Within ML-r²SCAN, amorphous Ge33Te42Se25 (remark: a learned potential made the glass) is found to have a static relative permittivity ε_r of 18.1.

The (10-10) facet of Sn3MgCu2S8 (space group R-3m, rhombohedral) (from the bulk band edges) was studied in ML-HSE06, where its E_vac − E_VBM equals 6.33 eV.